Approximate values from a learned model (not simulated directly)

compound  space group  theory  interband ε2 (0.75 eV)
Y₂In₂TiSn₃  Pmmm  ML-r²SCAN  50
La₈FeAl₂  C2/m  ML-r²SCAN  59
MnFeRuSb  F-43m  ML-r²SCAN  31
Sr₄ScTe₅  I4/m  ML-r²SCAN  1.4
Ba₂Sr₁₂La₄Ir₃Ru  C2/m  ML-r²SCAN  32
La3Cu2MgIn3  P-62m  ML-r²SCAN  44
Ag₃SnGe₂Pd₆  Fm3̄m  ML-r²SCAN  37
GdRhP₂  Pnma  ML-r²SCAN  23
Mg₂V₃Zn₃In₈  C2/m  ML-r²SCAN  41
Ta3Ni4Sn4  Immm  ML-r²SCAN  31
Mo2ZrAu  P4/mmm  ML-r²SCAN  55
Ti₈RhCu₃  P4/mmm  ML-r²SCAN  48
Sc₄CoAu  C2/c  ML-r²SCAN  43
YFe₂Sb  P6₃/mmc  ML-r²SCAN  33
Ag₄Rh₇Pb₆  Im3̄m  ML-r²SCAN  51
NbRhSn2  P21/m  ML-r²SCAN  36
MgIr₂Sb₂  P2₁/m  ML-r²SCAN  28
Sc6CrGa2  P-62m  ML-r²SCAN  34
ThZr₄Ru₉Rh₈  P4/mmm  ML-r²SCAN  70
Sr3MgSn3  Pmmn  ML-r²SCAN  7
La₂Ni₂Ru  C2/c  ML-r²SCAN  48
Zr₂Rh₂Au  P4/mbm  ML-r²SCAN  56
Sn4Ge8S6N9  P4/nmm  ML-r²SCAN+rVV10  2.4
AuCoS4  P2/m  ML-r²SCAN  1.5